Neural-network predictions (not calculations)

ML-DFT (r2SCAN) run on Mn2IrO6 (P21/c) finished: mean field temperature = 455 K